Estimated by a model fitted to DFT

When a hexagonal cobalt (0001)/orthorhombic calcium chloride (110) stack is calculated with estimated r2SCAN+rVV10 (remark: this method failed a lab check: work of separation), the separation work is 0.5 J/m².
We ran estimated r2SCAN+rVV10 on Bi(0001) on WSi2(001) (molybdenum disilicide structure) (remark: this method has passed no lab check, and failed one on pairs that react) and found that its ideal work of separation (W<sub>sep</sub>) is 1 J/m².
We ran estimated r2SCAN+rVV10 on a tetragonal pentatungsten trisilicide (100)/tetragonal BaNb<sub>7</sub>O<sub>9</sub> (001) stack and found that its separation work is 1.7 J/m².
When Fd-3m Ge(110) on Cmme Pb2OClF(001) is calculated with estimated r2SCAN+rVV10, the separation work is 0.8 J/m².
When Pm-3m HoMg(110) on Cmcm Fe3Al2Si4(021) is calculated with estimated r2SCAN+rVV10, the separation work is 2.9 J/m².
When Im-3m W(110) on P63/mmc Dy(0001) is calculated with estimated r2SCAN+rVV10, the separation work is 3.7 J/m².
When an orthorhombic LaRh (010)/tetragonal Ba<sub>3</sub>TiS<sub>5</sub> (001) stack is calculated with estimated r2SCAN+rVV10 (remark: this method failed a lab check: work of separation), the separation work is 0.8 J/m².
We ran estimated r2SCAN+rVV10 on a trigonal Zr<sub>5</sub>Te<sub>6</sub> (11-20)/rhombohedral KTbS<sub>2</sub> (0001) stack (remark: this method failed a lab check: work of separation) and found that its separation work is 0.4 J/m².
When La(111) on TaN(10−10) (tungsten carbide structure) is calculated with estimated r2SCAN+rVV10 (remark: this method has passed no lab check, and failed one on pairs that react), the ideal work of separation (W<sub>sep</sub>) is 2.7 J/m².
When a cubic lithium bromide (110)/orthorhombic lanthanum chromite (100) stack is calculated with estimated r2SCAN+rVV10, the separation work is 1.3 J/m².
When a hexagonal vanadium phosphide (10-10)/fcc platinum (111) stack is calculated with estimated r2SCAN+rVV10, the separation work is 3.7 J/m².
We ran estimated r2SCAN+rVV10 on a tantalum nitride (10-11) (P-6m2)/trigonal tantalum hemicarbide (10-10) stack and found that its separation work is 4.8 J/m².